Neural-network predictions for real and hypothetical materials (not calculations)

ML-DFT-r2SCAN run on TaTiZnLiN4 in #82 finished: formation energy per atom = -1.08 eV atom⁻¹